Machine-learning estimates for real and hypothetical materials

NaSi2N3 (Cmc21) was studied in ML-DFT-r2SCAN, where its largest electromechanical coupling k_t² equals 1.19 %.
Within ML-DFT-r2SCAN, Ba₃ZnGeWO₉ (P6₃mc, hexagonal) is found to have a largest electromechanical coupling k_t² of 0.37 %.
Within ML-DFT-r2SCAN, Mg₂ClF₃ (P2₁3, cubic) is found to have a largest electromechanical coupling k_t² of 0.54 %.
Ga3AlN4 (I-42m) was studied in ML-DFT-r2SCAN, where its largest electromechanical coupling k_t² equals 0.71 %.
Within ML-DFT-r2SCAN, CdZnSe₂ (cadmium zinc selenide) (Pna2₁, orthorhombic) is found to have a largest electromechanical coupling k_t² of 0.55 %.
Within ML-DFT-r2SCAN, Ag2ZnSiS4 (Pmn21) is found to have a largest electromechanical coupling k_t² of 1.22 %.
In₃AlP₄ (indium aluminum phosphide) (I-42m, tetragonal) was studied in ML-DFT-r2SCAN, where its largest electromechanical coupling k_t² equals 0.00 %.
Sr₄SbAsO (I4mm, tetragonal) was studied in ML-r2SCAN+rVV10 and r2SCAN, where its largest electromechanical coupling k_t² equals 5.11 %.
Within ML-DFT-r2SCAN, RuScSe (ruthenium scandium selenide) (P2₁3, cubic) is found to have a largest electromechanical coupling k_t² of 0.42 %.
CdGa2Se2S2 (P1) was studied in ML-DFT-r2SCAN, where its largest electromechanical coupling k_t² equals 0.86 %.
Within ML-r2SCAN+U and HSE06, Mg₂MoO₄ (magnesium molybdenum oxide) (P4₁22, tetragonal) is found to have a largest electromechanical coupling k_t² of 0.06 %.
La3ScCrMoO13 (Imm2) was studied in ML-r2SCAN+U and HSE06, where its largest electromechanical coupling k_t² equals 2.55 %.
Within ML-DFT-r2SCAN, Ti₃GeO₈ (P2, monoclinic) is found to have a largest electromechanical coupling k_t² of 3.33 %.
Ba3Al5Ag6Te11Se3 (P1) was studied in ML-r2SCAN+rVV10 and r2SCAN, where its largest electromechanical coupling k_t² equals 1.06 %.
Within ML-r2SCAN+rVV10 and r2SCAN, Ba2ZnSe3 (Imm2) is found to have a largest electromechanical coupling k_t² of 1.45 %.
Within ML-r2SCAN+rVV10 and r2SCAN, La₄Te₅S (Cm, monoclinic) is found to have a largest electromechanical coupling k_t² of 1.54 %.
La3MnGa5O14 (P321) was studied in ML-r2SCAN+U and HSE06, where its largest electromechanical coupling k_t² equals 0.25 %.
CoMn3O8 (P63mc) was studied in ML-r2SCAN+U and HSE06, where its largest electromechanical coupling k_t² equals 0.24 %.
Within ML-DFT-r2SCAN, Cu₂Sc₂TeS₃ (C2, monoclinic) is found to have a largest electromechanical coupling k_t² of 0.37 %.
α-Bi(SeO₃)Cl was studied in ML-DFT-r2SCAN, where its largest electromechanical coupling k_t² equals 0.65 %.
Within ML-r2SCAN+rVV10 and r2SCAN, Mn₂P₅ (manganese phosphide) (Cc, monoclinic) is found to have a largest electromechanical coupling k_t² of 0.00 %.
Within ML-DFT-r2SCAN, NaSm₃GeS₇ (P6₃, hexagonal) is found to have a largest electromechanical coupling k_t² of 13.78 %.
Within ML-DFT-r2SCAN, Ca2Al2GeH6 (P1) is found to have a largest electromechanical coupling k_t² of 5.54 %.
Within ML-PBEsol+U, TaGa₂AsO₄ (P-6m2, hexagonal) is found to have a largest electromechanical coupling k_t² of 0.76 %.